Neural-network predictions for known or invented materials (not calculations):

At the ML-r²SCAN+rVV10 level, a-Se0.8As0.18S0.02 (remark: a learned potential made the glass) shows a modulus of elasticity of 12.6 GPa. According to ML-r²SCAN+rVV10, amorphous aluminum silicon boron oxynitride (Al0.78Si0.14B0.08O0.886N0.456) (remark: a learned potential made the glass) has a modulus of elasticity of 174 GPa. At the ML-r²SCAN+rVV10 level, amorphous La73Ba22Hf5 oxide (remark: a learned potential made the glass) shows a modulus of elasticity of 64 GPa. According to ML-r²SCAN+rVV10, a-Sn0.28Zn0.27Si0.23In0.22O1.62 (remark: a learned potential made the glass) has a modulus of elasticity of 99 GPa. At the ML-r²SCAN+rVV10 level, a-Ge0.46Te0.3As0.14Ga0.1 (remark: a learned potential made the glass) shows a modulus of elasticity of 41.7 GPa. According to ML-r²SCAN+rVV10, a-Mg0.65Ca0.23Zr0.12O1.12 (remark: a learned potential made the glass) has a modulus of elasticity of 109 GPa. According to ML-r²SCAN+rVV10, a-Se0.7Te0.21Ge0.09 (remark: a learned potential made the glass) has a modulus of elasticity of 14.4 GPa. According to ML-r²SCAN+rVV10, a-Se0.65Te0.25Sb0.1 (remark: a learned potential made the glass) has a modulus of elasticity of 16.2 GPa. At the ML-r²SCAN+rVV10 level, a-Sn0.39W0.27Zn0.18Ga0.16O2.01 (remark: a learned potential made the glass) shows a modulus of elasticity of 85 GPa. At the ML-r²SCAN+rVV10 level, amorphous magnesium calcium aluminum oxynitride (Mg0.77Ca0.12Al0.11O0.561N0.329) (remark: a learned potential made the glass) shows a modulus of elasticity of 116 GPa. At the ML-r²SCAN+rVV10 level, a-In0.42Sn0.32Si0.26O1.79 (remark: a learned potential made the glass) shows a modulus of elasticity of 100 GPa. According to ML-r²SCAN+rVV10, amorphous Sn54Zn24Ge22 oxide (remark: a learned potential made the glass) has a modulus of elasticity of 108 GPa. According to ML-r²SCAN+rVV10, amorphous Sn47La33Ga20 oxide (remark: a learned potential made the glass) has a modulus of elasticity of 103 GPa. According to ML-r²SCAN+rVV10, amorphous Ga54Co15Se31 (remark: a learned potential made the glass) has a modulus of elasticity of 66 GPa. According to ML-r²SCAN+rVV10, a-B0.41H0.3Mo0.29 (2.491 g/cm3) (remark: a learned potential made the glass) has a modulus of elasticity of 309 GPa. According to ML-r²SCAN+rVV10, a-Ta0.63Pb0.26Hf0.11O2.06 (remark: a learned potential made the glass) has a modulus of elasticity of 69 GPa. At the ML-r²SCAN+rVV10 level, amorphous Hf50Y44Al6 oxide (remark: a learned potential made the glass) shows a modulus of elasticity of 132 GPa. According to ML-r²SCAN+rVV10, amorphous Ge–Sb–Se (23 at.% Ge, 10 at.% Sb and 67 at.% Se) (remark: a learned potential made the glass) has a modulus of elasticity of 15.3 GPa. At the ML-r²SCAN+rVV10 level, a-Lu0.47Si0.19P0.17Al0.17O1.77 (remark: a learned potential made the glass) shows a modulus of elasticity of 95 GPa. At the ML-r²SCAN+rVV10 level, amorphous Zn81Mg19 oxide (remark: a learned potential made the glass) shows a modulus of elasticity of 92 GPa. According to ML-r²SCAN+rVV10, a-W0.46Se0.43Si0.11 (remark: a learned potential made the glass) has a modulus of elasticity of 72 GPa. At the ML-r²SCAN level, amorphous Co0.5Ni0.22P0.15Al0.13 alloy (remark: a learned potential made the glass; the modulus is about 15% above a fully relaxed glass's) shows a modulus of elasticity of 151 GPa. According to ML-r²SCAN+rVV10, a-Al0.47Zr0.2Hf0.19Sc0.14O1.7 (remark: a learned potential made the glass) has a modulus of elasticity of 146 GPa. At the ML-r²SCAN+rVV10 level, amorphous B92Zr8 oxynitride with 7% N (remark: a learned potential made the glass) shows a modulus of elasticity of 44.7 GPa. According to ML-r²SCAN+rVV10, a-Si0.87Ba0.13O1.87 (remark: a learned potential made the glass) has a modulus of elasticity of 59 GPa. According to ML-r²SCAN+rVV10, a-Ge0.68Ca0.32 (remark: a learned potential made the glass) has a modulus of elasticity of 53 GPa. At the ML-r²SCAN+rVV10 level, amorphous Zr42La28Zn19Y11 oxide (remark: a learned potential made the glass) shows a modulus of elasticity of 108 GPa. According to ML-r²SCAN+rVV10, amorphous Sb12Al19As9Te60 (remark: a learned potential made the glass) has a modulus of elasticity of 23.0 GPa. According to ML-r²SCAN+rVV10, a-Si0.54Te0.46 (remark: a learned potential made the glass) has a modulus of elasticity of 32.1 GPa. According to ML-r²SCAN+rVV10, a-As0.52Ga0.21Se0.16Te0.11 (remark: a learned potential made the glass) has a modulus of elasticity of 33.6 GPa. At the ML-r²SCAN+rVV10 level, a-Zr0.48Hf0.3Si0.11Ba0.11O1.89 (remark: a learned potential made the glass) shows a modulus of elasticity of 111 GPa. At the ML-r²SCAN level, amorphous Ta0.72Fe0.15Ti0.13 alloy (remark: a learned potential made the glass; the modulus is about 15% above a fully relaxed glass's) shows a modulus of elasticity of 128 GPa.